Surrogate-model predictions

Formula  Theory  Remark  Work of separation [J/m²]
Al3Sc(111) on ThO2(111) (fluorite structure)  ML-r2SCAN+rVV10  this method failed a lab check: a work of adhesion's change between two substrates  0.89
film of hexagonal PdTe(101̄0) on cubic La₂O₃(110)  ML-r2SCAN+rVV10  this method failed a lab check: work of separation  0.82
film of α-Ti₃SiC₂(0001) on cubic LuRh₂(110)  ML-r2SCAN+rVV10  -  5.24
film of tetragonal Y₂Ge₂O₇(001) on monoclinic ZnWO₄(010)  ML-r2SCAN+rVV10  -  1.2
film of monoclinic TaSb₂(101̄) on tetragonal Ta₂B(101)  ML-r2SCAN+rVV10  -  2.47
film of rhombohedral La₄Ti₃O₁₂(011̄2) on orthorhombic RuGa₂(001)  ML-r2SCAN+rVV10  -  1.14
film of cubic NbC(100) on orthorhombic Ag₃Sn(100)  ML-r2SCAN+rVV10  -  1.28
film of cubic YZn(100) on monoclinic LuNbO₄(110)  ML-r2SCAN+rVV10  this method failed a lab check: work of separation  1.59
film of hexagonal Nb₂GaC(0001) on monoclinic Bi₂O₃(010)  ML-r2SCAN+rVV10  this method failed a lab check: work of separation  1.82
P-3m1 HfTe2(0001) on Fd-3m LaMg2(111)  ML-r2SCAN+rVV10  -  1.19
film of cubic AuZn(100) on rhombohedral Ni₃Se₂(101̄1)  ML-r2SCAN+rVV10  -  1.58
Pnma CaTiO3(100) on P-4m2 Si3Ge(112) [diamond structure (110)]  ML-r2SCAN+rVV10  -  1.92
film of δ-UO₃(100) on cubic ScF₃(110)  ML-r2SCAN+rVV10  -  1.15
film of rhombohedral Bi₂Se₃(0001) on trigonal BaMg₂Bi₂(0001)  ML-r2SCAN+rVV10  -  0.41
film of delafossite PtCoO₂(0001) on scheelite-type ZrGeO₄(001)  ML-r2SCAN+rVV10  this method failed a lab check: work of separation  2.74
film of orthorhombic NiGe(011) on rhombohedral KErTe₂(101̄1)  ML-r2SCAN+rVV10  this method failed a lab check: work of separation  0.69